Neural-network predictions for real and hypothetical materials (not calculations):

At the ML-r²SCAN level, Th3Ni4 [Pbcm, orthorhombic] shows a modulus of elasticity in shear of 22.7 GPa.
According to ML-r²SCAN, WMo2O7 [P21] has an estimated bandgap of 0.00 eV.
At the ML-r²SCAN level, amorphous Si44Al30Ta14Sc12 oxynitride with 6% N (remark: a learned potential made the glass) shows an estimated gap with tail states of 3.58 eV.
According to ML-RPBE, a (110)-oriented surface of yttrium (Y) [Im-3m, cubic] has a H adsorption energy (RPBE) of -0.87 eV.
According to ML-HSE, the (100) surface of MgTa2O6 [P42/mnm] (from the bulk band edges) has an ionization potential of 9.05 eV.
According to ML-r²SCAN+rVV10, LuMg(100) grown on WSe2(0001), coincidence cell 2 (remark: this method failed a lab check) has a work of separation per unit area of 1.25 J m-2.
According to ML-r²SCAN with HSE06 band edges, a V2Ga5/GaSb(110) stack (remark: this method failed a lab check) has a Schottky barrier Φn of 0.42 eV.
At the ML-r²SCAN+rVV10 level, melt-quenched amorphous Ga–Ge–Te (20 at.% Ga, 43 at.% Ge and 37 at.% Te) (remark: a learned potential made the glass) shows an energy of formation from the elements of -0.03 eV per atom.
According to ML-r²SCAN+rVV10, Al2GeSe4 [C2] has an incompressibility of 31.7 GPa.
At the ML-r²SCAN+rVV10 with HSE06 band edges level, a substitutional Rh impurity at the S site (Rh_S) in ScAsS3 [Pnma, orthorhombic] (in the growth that favours it most) (remark: further charges may be stable) shows a formation energy with the Fermi level at midgap of 2.44 eV.
According to ML-r²SCAN, Hf4S3Al16 [P4/mmm] has an estimated bandgap of 0.00 eV.
At the ML-r²SCAN level, Bi11MnF36 [C2, monoclinic] shows an estimated bandgap of 1.51 eV.
According to ML-r²SCAN+rVV10, Ag2ZnSiSe2S2 [Immm] has an E_f of -0.44 eV per atom.
According to ML-r²SCAN, Mg in Pt at 800 K has a Gibbs free energy of grain boundary segregation of 0.05 eV.
At the ML-r²SCAN level, the (100) surface of Ba4Ta2O9 [C2/c] shows an ionization potential of 3.50 eV.
At the ML-r²SCAN level, In and Sb on each other's sites in InSb(P2S7)2 [Pna21] (charge: 0) shows a formation energy of a close antisite pair of 0.57 eV.
According to ML-r²SCAN+rVV10 with HSE06 band edges, Cs2GeF6(111)/TiS3(101) has a valence band offset of Cs2GeF6 with respect to TiS3 of -4.35 eV.
At the ML-r²SCAN+rVV10 level, ordered W0.5Mo1.5AuSe3 [P3m1, trigonal] shows an effective mass of electrons of 0.62 m_0.
At the ML-r²SCAN+rVV10 level, amorphous Ni89H11 at 2.066 g/cm³ (remark: a learned potential made the glass) shows an energy of formation from the elements of 0.21 eV per atom.
At the ML-vdW-DF3-opt2 level, CoRhBi2 [Pmm2, orthorhombic] shows an estimated bandgap of 0.00 eV.
According to an ML model of a dielectric-dependent hybrid+SOC, Y0.5Bi0.5ScO3/KTa0.25Nb0.75O3 on NdScO3(001) (remark: this method failed a lab check) has a conduction band offset of KTa0.25Nb0.75O3 with respect to Y0.5Bi0.5ScO3 of -1.89 eV.
According to ML-r²SCAN, Lu2O3(SeO4) [P1, triclinic] has a hole eff. mass of 7.3 m_0.
At the ML-r²SCAN+rVV10 level, the ordered K0.5Na0.5LaS2(010) surface [Cmcm, orthorhombic] shows an ionization potential of 4.19 eV.
At the ML-r²SCAN with HSE06 band edges level, a CaAu5/AlN(000-1) stack (remark: this method failed a lab check) shows a Schottky barrier Φn of 2.54 eV.
At the ML-r²SCAN level, a LaSi2/BP(110) stack shows an areal energy density of the interface of 0.88 J m-2.
According to ML-r²SCAN, Zn2HfO4 [Pbca] has a static dielectric constant ε0 of 19.4.
At the ML-r²SCAN+rVV10 level, Hf2WO7 [P-3, trigonal] shows an effective mass of electrons of 1.64 m_0.
At the ML-HSE level, LuZr2In3Te4 [R-3m, rhombohedral] shows an E_f of -0.78 eV per atom.
According to ML-HSE, SbTa3O9 [P21/m] has an estimated bandgap of 3.85 eV.
At the ML-r²SCAN+rVV10 level, Mo as a dilute alloying solute in bismuth (Bi) [R-3m, rhombohedral] shows an E_sol relative to the pure solute element of 3.15 eV.
At the ML-r²SCAN level, a single Sn ↔ Nd site swap in CaNdSn6 [Pm-3m, cubic] (charge: 0) shows a formation energy of a close antisite pair of 1.30 eV.
According to ML-r²SCAN+rVV10 with HSE06 band edges, I4/mmm Mn3Ga(001) on P63/mmc SrAgP(0001) (remark: this method failed a lab check) has a Schottky barrier Φn of 1.01 eV.